Crystal, Method, Remark, Electron barrier height [eV]
orthorhombic ScSi(001) on top of cubic TlBr(110), ML-r2SCAN+rVV10 with HSE06 band edges, this method failed a lab check, -0.26